Approximate values: calculated results with some random noise added.

Approximate DFT-r2SCAN puts the band offset shift (Si0.5Ge0.5 − Si) for O as an interstitial at the interface of Si0.5Ge0.5 on Si(110) (0.6×10¹⁴ per cm²) (remark: the alloy is an ordered stand-in) at 0.0 eV.
As for an O–vacancy defect pair (OC–VC) in 3C-SiC, the pairing energy for neutral pair from neutral constituents (energy cost of separating the pair) with approximate DFT-HSE06 comes out at 2.29 eV.
The approximate HSE06 with spin–orbit coupling number for the bulk-to-site segregation energy of Sn for Si in plane 4 (site 1, with 4 Si as neighbours) at a contact of amorphous Hf0.50Si0.50 on Si, sample 4 is 0.41 eV.
If you need the interface segregation energy with respect to a bulk-like site in GaAs for Sn_Ga or Sn_In at the In0.5Ga0.5P/GaAs(001) interface (2D concentration of 1.56×10¹⁴ atoms per cm²), approximate DFT-r2SCAN gives -0.1 eV.
In approximate DFT-r2SCAN, the upper bound on the 3D migration barrier associated with diffusion of interstitial P in α-quartz SiO2 (1- charge state) is about 1.71 eV.
The approximate HSE06 with spin–orbit coupling functional places the electron barrier from Cd0.9375Mg0.0625S into MgSe for the Mg0.0625Cd0.9375S/MgSe heterojunction (substrate: InP(001)) at about 1.11 eV.
